Q: What does ML-r2SCAN+rVV10 with HSE06 band edges give for Cu on Ho's site in CsHoZnTe3 in Cmcm (remark: further charges may be stable; 4f levels left out)?
A: The E(0/−) - E_VBM is 0.36 eV.

Task: estimate the ML-DFT-r2SCAN result for rhombohedral BaCa2Si6 in R-3m.
Answer: formation energy per atom -0.37 eV/atom

Q: What does ML-r2SCAN+rVV10 give for monoclinic AsGa3Se5 in C2?
A: The K0 is 30.2 GPa.

Task: estimate the ML-r2SCANh result for rhombohedral TlGaO2 in R32.
Answer: static k value 20.9